Neural-network predictions for possibly hypothetical materials.

- Cs₂Rb₂ZrZnSiO₇ (space group P-1): ML-r2SCAN stiffness coefficient c33 75 GPa
- Co₅InGa₄ (space group P4/mmm): ML-r2SCAN stiffness coefficient c33 236 GPa
- dilithium telluride (Li₂Te) (space group Pnma): ML-r2SCAN stiffness coefficient c33 56 GPa
- MgBiIn₄ (space group I4/mcm): ML-r2SCAN stiffness coefficient c33 60 GPa
- CsCd₄P₃ (space group R-3m): ML-r2SCAN stiffness coefficient c33 63 GPa
- Sc2LiSe4 (space group Cmcm): ML-r2SCAN stiffness coefficient c33 92 GPa
- BaMoGe₃ (space group P6₃/mmc): ML-r2SCAN stiffness coefficient c33 161 GPa
- FeIr₄ (space group C2/m): ML-r2SCAN stiffness coefficient c33 556 GPa
- Y₈CuGa₂ (space group C2/m): ML-r2SCAN stiffness coefficient c33 81 GPa
- Sc₂AuZn₂ (space group I4mm): ML-r2SCAN stiffness coefficient c33 146 GPa
- LiNbAl₃PN₆ (space group P-1): ML-r2SCAN stiffness coefficient c33 353 GPa
- Mn₃Ga₂Sn₂ (space group C2/m): ML-r2SCAN stiffness coefficient c33 122 GPa
- AgTaTeO6 (space group Ama2): ML-r2SCAN stiffness coefficient c33 170 GPa
- TiRhGeC (space group P-3m1): ML-r2SCAN stiffness coefficient c33 323 GPa
- Sr3Co7Al2 (space group Cm): ML-r2SCAN stiffness coefficient c33 106 GPa
- Sc₂GeNiSi₄ (space group Amm2): ML-r2SCAN stiffness coefficient c33 188 GPa